Estimates, from a fitted model

For each compound: ML-estimated energy of formation [eV/atom]; ML-estimated average atomic volume [Å³]; ML-estimated thermal conductivity [W/(cm K)]; ML-estimated melting point [K]
cubic ZnBr (Fm3̄m): -0.87, 26.5, 0.0214, 590
TePd₂: -0.36, 17.77, 0.109, 1200
NaZrGaH2O5: -2.34, 10.89, 0.0230, 1200
PrO₃S₄: -1.64, 19.32, 0.0195, 830
Mn7GeTe12: -0.42, 26.8, 0.0118, 1100
Pd2C: 0.10, 12.29, 0.262, 1400
Ba7Ir3: -0.20, 38.5, 0.0173, 1000
EuI3O12: -0.78, 15.07, 0.0283, 760
SrCr2: 0.24, 22.0, 0.0475, 1200
CoClO: -1.01, 15.69, 0.062, 960
AgGdF₄: -3.27, 14.34, 0.0140, 1100
Be3Zn3N4: -0.69, 8.91, 0.092, 1700
nickel dihydride: 0.01, 5.85, 0.403, 900
InCu3: -0.06, 13.94, 1.16, 1200
H₂MoO₄: -1.53, 11.37, 0.0244, 580
Ce2V: 0.02, 25.5, 0.0496, 920
Cd3N2: 0.25, 15.48, 0.065, 1200
ZrZn3Mo3O11: -2.24, 11.11, 0.0297, 1500
Er₂Mg₂TaN₅: -1.61, 11.89, 0.0342, 2400
Ga2Co: -0.26, 14.31, 0.348, 1100
CdCu2: -0.03, 14.36, 1.79, 1000
Na₂PtS₂: -0.97, 20.2, 0.0192, 1100
Ca7O12Br2: -2.30, 13.92, 0.0202, 1700
NaDyAg₇PS₈: -0.60, 20.9, 0.00309, 1100